{"compound": "Cl₄MgY", "space_group": "P3̄m1, trigonal", "method": "ML-HSE06", "estimated VBM–CBM gap [eV]": 1.00}
{"compound": "GaRhS₃", "space_group": "C2/m, monoclinic", "method": "ML-HSE06", "estimated VBM–CBM gap [eV]": 1.89}